Surrogate-model predictions

NaH(100) [Fm-3m]/TiS3(001) [P2_1/m] stack | estimated r2SCAN+rVV10 | work of separation 0.36 J/m²